Estimates, from a fitted model

# ML-estimated bulk modulus [GPa]; ML-estimated θ_D [kelvin]
Ti₈As₇: 119 417
ZrFeS3: 57 301
MgSe2 (Pa-3): 58 300
Ba0.99Ca0.01Bi2O6: 70 257
LaZnO₃: 145 400
Zr0.92Y0.08: 84 266
Mo₂P₂O₉: 64 494
ordered CoTe₀.₅Se₀.₅: 71 241
Al₀.₅₇Fe₁.₄₃O₃: 209 653
Br₂O₅: 17.1 222
Ca₃Cu₂H₈Se₂O₁₅: 57 412
Sr₂.₉₈Mg₀.₀₂Fe₁.₉₆Al₀.₀₄Si₃O₁₂ (Ia-3d, #230): 142 618
Mo3Sb6.09Te0.91: 112 281
Ru2Sb2Sr: 65 238
BeMoSe₂S: 51 287
Nb2AlN2: 225 534
LiTl₃(CeO₃)₂: 70 238
Ba₃SeTe₂ (P-3m1, #164): 34.6 182
Sm2V2P2Pd3S16: 35.1 233
GeBi2: 41.3 147
TlGa(SiO4)2: 89 382
NdPd₂O₄: 166 384
B4Rh: 243 707
NiMn(OH)6: 58 509
EuCo6 (Pm-3m): 123 327
Li2Ba5Sn3: 25.3 173
CoBrO (Pmmn, #59): 31.9 221
Eu₃Mn₆CoSb₇: 43.4 224
V8B: 191 487
Pr₃Al₃CuGe₂: 74 316
La₃SnC: 63 244
HoNi10Ti2: 178 419